Estimated by a model fitted to DFT

Formula	Theory	Remark	Work of separation [J/m²]
Bi(0001) on SnO2(110) (rutile structure)	estimated r2SCAN+rVV10	this method failed a lab check: a work of adhesion's change between two substrates	0.7
Ag(001) on ZnF2(100) (rutile structure)	estimated r2SCAN+rVV10	this method has passed no lab check, and failed one on pairs that react	0.5
R-3c AlF3(11-20) on a Fm-3m Rb2PtCl6(110) substrate	estimated r2SCAN+rVV10	-	0.5
Y(0001) on B-ended ScB2(11−21) (aluminium diboride structure)	estimated r2SCAN+rVV10	this method has passed no lab check, and failed one on pairs that react	3.9
R-3c TeO3(01-12) on a P21 Te2O5(100) substrate	estimated r2SCAN+rVV10	-	1.5
P6/mmm MgB2(10-10) on an I4/mcm TlInTe2(110) substrate	estimated r2SCAN+rVV10	this method failed a lab check: work of separation	1.5
I4/mmm La2BiO2(101) on a Fm-3m Co2FeAl(110) substrate	estimated r2SCAN+rVV10	-	1.8
Cr(110) on an Y-terminated YB2(11−21) substrate	estimated r2SCAN+rVV10	this method has passed no lab check, and failed one on pairs that react	2.4